Surrogate-model predictions

Calculations on the tantalum phosphide (001)/nickel diantimonide (110) interface with surrogate r2SCAN+rVV10 yield a W_sep of 3.58 J m⁻².
With surrogate r2SCAN+rVV10, we obtain for the YCuO2(10-10)/bismuth oxytelluride (101) interface a W_sep of 0.63 J m⁻².